Output of a DFT surrogate for possibly hypothetical materials (not first-principles results).

TaNbS3 (space group No. 99) was studied in ML-r²SCAN, where its bulk modulus B_0 equals 84 GPa.